Estimates from a network trained on simulations for real and hypothetical materials.

ML-PBEsol run on Sr₂NiZn₂P₃ (space group No. 194) finished: shear modulus = 45 GPa
ML-r2SCAN+U run on CuNi₄O₅ (space group No. 58), neutral missing O atom, at the O-rich extreme finished: formation energy = 3.1 eV
ML-r2SCAN+rVV10 run on Cs₆Sn₃RuBr₉Cl₁₂ (space group No. 7) finished: hole mass = 12 m_e
ML-r2SCAN+rVV10 run on amorphous Ga14Te32Se54 (remark: a learned potential made the glass) finished: Young's modulus = 20 GPa
ML-r2SCAN run on MnGa₂Ir₃Pt₂ (space group No. 12) finished: formation energy = -0.4 eV per atom
ML-r2SCAN with hybrid band edges run on amorphous La₂Zn₂O₅/ML WSe₂ gate stack (remark: a learned potential made the glass; this method failed a lab check) finished: electron barrier = 1.9 eV
ML-r2SCAN+rVV10 run on Ca(001)/MoC(101̄1) (tungsten carbide type) (remark: this method failed a lab check) finished: work of separation = 2.0 J/m²
ML-r2SCAN+rVV10 with HSE06 band edges run on Co(0001)/ML WSSe (S side down) contact (remark: this method failed a lab check) finished: electron barrier = 0.6 eV